All results below come from a machine-learned surrogate that estimates what the named method would give; none is a calculation or measurement. Some random noise has been added.

For TiO2(110) (rutile structure) coated with Rh(111), with S at an areal density of 9.1 nm^-2 at the boundary (remark: not checked against measurements), we find the ML-predicted r2SCAN relaxed film-substrate work of separation to be 0.2 J/m2.
The table lists the ML-predicted r2SCAN+rVV10 work of separation for Cu(111) on rock salt-type HfN(001) with B impurities at 7.8e14 cm⁻² between them (remark: this method has passed no lab check, and failed one on pairs that react) as about 3.8 J/m².
We consider an overlayer of La(111) on Ti2N(101) (anti-rutile structure) with Zr at 1.11 monolayer coverage at the buried interface (remark: not checked against measurements), for which the ML-predicted r2SCAN relaxed work of separation (cost per unit area of detaching the film, with the impurity on the more favourable face) is 1.93 J/m².
The ML-predicted r2SCAN+rVV10 value of the relaxed work of separation for Nb(110) deposited over 4.0 N atoms per square nanometre on NbO(110) (niobium monoxide structure) (remark: this method has passed no lab check, and failed one on pairs that react) is about 3.70 J/m².
If ML-predicted r2SCAN is used for ZrO2-ended cubic perovskite-type BaZrO3(001) coated with Sb(0001), with 6.5e14 atoms/cm² of Cl at the boundary (remark: not checked against measurements), the resulting relaxed work of separation (cost per unit area of detaching the film, with the impurity on the more favourable face) is 0.41 J/m2.
Within the ML-predicted r2SCAN+rVV10 approximation, the relaxed film-substrate work of separation for a film of Bi(0001) on In2O3(110) (bixbyite structure) with 13.8 C atoms per square nanometre at the interface (remark: this method failed a lab check: a work of adhesion's change between two substrates) takes the value 0.5 J/m2.
The ML-predicted r2SCAN number for the work of adhesion (energy per area to part the interface into relaxed surfaces, leaving the impurity where the energy is lower) of the AgMg(110)/ZrO2(111) (baddeleyite structure) boundary decorated with 3.4 Al atoms per square nanometre (remark: not checked against measurements) is 1.2 J/m2.
ML-predicted r2SCAN | the TiN(001)/FeB-type TiSi(210) junction incorporating 4.1e14 H atoms per square centimetre (remark: not checked against measurements) | relaxed work of adhesion | about 0.8 J/m2
Based on ML-predicted r2SCAN, the relaxed separation work (lower of the values for leaving the impurity on the film or on the substrate) for Ti-ended PbTiO3(100) (tetragonal perovskite structure) coated with Ru(0001), with 9.2 atoms of C per square nanometre at the boundary (remark: not checked against measurements) is estimated at about 1.3 J/m².
In this work, the interfacial work of separation (both surfaces relaxed, impurity retained by the one that binds it more strongly) for Cr(110) on Si2N2O(110) (sinoite structure) with 2.0 N atoms per square nanometre trapped beneath the film (remark: this method failed its lab check) at the ML-predicted r2SCAN+rVV10 level is 2.1 J/m².
Q: What is the ML-predicted r2SCAN+rVV10 relaxed separation work (lower of the values for leaving the impurity on the film or on the substrate) for Cr(110) on wurtzite-type ZnO(10-10) with 8.0e14 atoms/cm² of C trapped beneath the film (remark: this method failed a lab check: a work of adhesion's change between two substrates)? A: 1.48 J/m2.
ML-predicted r2SCAN | Cd(0001) deposited over C at a coverage of 0.43 ML on B-ended NbB2(0001) (aluminium diboride structure) (remark: not checked against measurements) | relaxed interfacial work of separation | 0.06 J/m2
Note on the Au(111)/CuAl2-type Ta2Si(112) junction incorporating Cr impurities at 1.4e15 cm⁻² (remark: this method has passed no lab check, and failed one on pairs that react): relaxed work of separation (cost per unit area of detaching the film, with the impurity on the more favourable face) with ML-predicted r2SCAN+rVV10 is 3.6 J/m2.
Entry for the RuAl(110)-on-Sr-ended orthorhombic perovskite-type SrHfO3(101) interface carrying an amount of P equivalent to 0.90 ML (remark: this method failed a lab check: a work of adhesion's change between two substrates): ML-predicted r2SCAN+rVV10 separation energy per unit area (after relaxation, impurity kept on the side that minimizes the energy) = 0.9 J/m2.
[ML-predicted r2SCAN] The relaxed adhesion energy (work per area to split the interface, minimized over which surface keeps the impurity) for a film of Mg(0001) on YF3(010) (β-YF3 structure) with N at 5.4 atoms per nm² at the interface (remark: not checked against measurements) is 0.6 J/m2.
We report the ML-predicted r2SCAN+rVV10 work of separation for an overlayer of Pt(111) on HfO2(101) (tetragonal zirconia structure) with 13.4 Zr atoms per square nanometre at the buried interface (remark: this method failed a lab check: a work of adhesion's change between two substrates) as about 1.0 J/m2.
According to ML-predicted r2SCAN+rVV10, the interfacial work of separation (both surfaces relaxed, impurity retained by the one that binds it more strongly) for the Fe(110)/α-MoB-type MoB(112) junction incorporating an amount of C equivalent to 0.45 ML (remark: this method has passed no lab check, and failed one on pairs that react) equals 3.5 J/m².
The ML-predicted r2SCAN result for the relaxed work of adhesion of a layer of Ru(0001) on a substrate of Al2SiO5(001) (andalusite structure) with a sheet density of 1.1e15 H atoms per cm² sandwiched between them (remark: not checked against measurements) is about 0.3 J/m2.
